Read every value below as a machine-learned estimate of what the stated method would give, not as a calculation or measurement. Some random noise has been added.

Density functional theory with estimated DFT-r2SCAN puts the dopant segregation energy for the Al interstitial at the interface of TiAl3 on Si (100) (remark: an idealized interface) at -1.46 eV.
Here the relaxed separation work for the Mo (110)/N-ended Ta2N (11-21) (ε-Fe2N type) stack with Cl impurities at 4.9e14 cm⁻² between the layers (remark: this method has passed no lab check, and failed one on pairs that react) is given by estimated r²SCAN+rVV10 as about 0.5 J m⁻².
The estimated DFT-r2SCAN functional places the relaxed adhesion energy (work per area to split the interface, minimized over which surface keeps the impurity) for Na (110) on B-ended MoB2 (0001) (rhombohedral MoB2 type) with H at a coverage of 1.33 ML trapped beneath the film (remark: not checked against measurements) at 1.2 J m⁻².
Within the estimated DFT-HSE06 approximation, the E_b for neutral pair from neutral constituents (positive means attraction) for the Na–Li complex (Na_W–Liᵢ) in 2H-Se₂W takes the value about 1.8 eV.
Q: What is the estimated DFT-HSE06 pair binding energy (energy of the isolated neutral defects minus that of the neutral pair) for an adsorbed Zn atom and C substituting for Se in adjacent positions in the monolayer MoSe2 lattice? A: 2.49 eV.
Our estimated DFT-HSE06 estimate of the pairing energy (neutral defects, > 0 is attractive) for interstitial Cr next to interstitial Hf in HfO2 (Pca21) is about 0.6 eV.
The binding energy (neutral pair from neutral constituents, energy released on pairing) obtained with estimated DFT-HSE06 for the Co–Zn complex (Co_{i}–Zn_{i}) in cassiterite (tin(IV) oxide) is -0.66 eV.
The estimated DFT-r2SCAN functional places the work of separation (relaxed, with the impurity staying on whichever surface gives the lower energy) for the Sn (100)/MoO2 (-101) (tugarinovite type) interface with 9.2 H atoms per square nanometre (remark: not checked against measurements) at about 0.00 J m⁻².
Turning to the Au_i defect at the TiAl (L10)/SiGe (110) interface (remark: an idealized interface), the estimated DFT-r2SCAN dopant segregation energy (best interface site relative to the semiconductor interior, negative if the interface is preferred) amounts to -2.11 eV.
The estimated DFT-HSE06 prediction for the binding energy Eb for neutral pair from neutral constituents (> 0 is attractive) of the scandium–chromium complex (Sc(i)–Cr(Ga)) in zinc-blende gallium(III) antimonide is about 1.5 eV.
